The Mg_Ge + Ge_Mg antisite pair in orthorhombic dimagnesium germanide (I2_12_12_1, orthorhombic) (charge: 0) was studied in ML-r2SCAN, where its energy to exchange two nearby atoms equals 3.27 eV. monoclinic Rb2CaCeO4 (P2/m, monoclinic) (T = 300 K) was studied in ML-r2SCAN, where its isotopically pure lattice thermal conductivity equals 3.7 W/(m K). Within ML-r2SCAN, InBH4 (Cmcm) is found to have an energy of formation of 0.00 eV per atom. monoclinic Ba3Bi2Se6 (C2/m, monoclinic) was studied in ML-r2SCAN+rVV10, where its energy of formation equals -1.47 eV per atom. Within ML-r2SCAN, the (011) surface plane of orthorhombic V2CoPd6 (Fmmm, orthorhombic) is found to have a work function of 4.53 eV. Within ML-r2SCAN+rVV10 with HSE06 band edges, Pnnm PtGe2(110) on P63mc CdS(10-10) (remark: this method failed a lab check) is found to have an electron barrier of 0.44 eV. Within ML-r2SCANh, tetragonal Li2AlGaSe4 (I-4, tetragonal) is found to have a static permittivity of 7.3. Antisite S on the Na sublattice (S_Na) in rhombohedral Na7TlS12 (R3, rhombohedral) (optimal growth conditions for forming the defect) was studied in ML-r2SCAN+rVV10 with HSE06 band edges (remark: further charges may be stable), where its formation energy with Fermi level in mid gap equals 1.18 eV. MnZrSe3 (P-1) was studied in ML-HSE06, where its predicted band gap equals 1.00 eV. Within an ML model of a dielectric-dependent hybrid+SOC, the β-AlGaO3/β-Ga2O3 heterojunction on a (001) β-Al0.5In0.5GaO3 substrate (remark: this method failed a lab check) is found to have a hole barrier from the first layer into the second of -0.09 eV. Within ML-HSE06, the (001) surface plane of triclinic Sr5Ta2ZnNiO12 (P-1, triclinic) (from the bulk band edges) is found to have an ionization potential of 4.79 eV. Within ML-r2SCAN+rVV10, Pm-3m YZn(110) on P42/nmc HfO2(101) (remark: this method failed a lab check) is found to have a work of separation of 1.78 J/m². orthorhombic calcium titanium oxide (Amm2, orthorhombic) was studied in ML-r2SCAN, where its mean electron mass equals 0.88 electron masses. orthorhombic ScMg2Pd3 (Cmmm, orthorhombic) was studied in ML-r2SCAN, where its bulk modulus equals 106 GPa. A vacancy on the K sublattice (V_K) in monoclinic K2NaPaTe4 (P2/m, monoclinic) (optimal growth conditions for forming the defect) was studied in ML-r2SCAN+rVV10 with HSE06 band edges (remark: further charges may be stable), where its formation energy with Fermi level in mid gap equals 0.45 eV. Within ML-r2SCAN+rVV10 with HSE06 band edges, Nb on Ti's site in Hf2TiS6 (C2/m) (remark: further charges may be stable) is found to have a transition level above valence band (+1/0) of 0.89 eV.